At the ML-r2SCAN with hybrid band edges level, the a-La₀.₆Si₀.₄O₁.₇/GaN insulator-semiconductor interface (remark: a learned potential made the glass; this method failed a lab check) shows a barrier height for electrons going from GaN to La₀.₆Si₀.₄O₁.₇ of 2.6 eV.
According to ML-r²SCAN, the Bi2 O12 Se3(001) surface (P2₁/c, #14) (from the bulk band edges) has an ionisation energy of 8.3 eV.
According to ML-r²SCAN, amorphous Sc₀.₆₃Fe₀.₂₉Nb₀.₀₈ (remark: a learned potential made the glass; the modulus is about 15% above a fully relaxed glass's) has a Young's modulus of 58 GPa.
According to ML-r2SCAN+rVV10, P63/mmc Zr2N2S(0001) on R-3c Ga2O3(01-12), fit 3 (remark: this method failed a lab check) has an interface separation energy of 1.9 J m-2.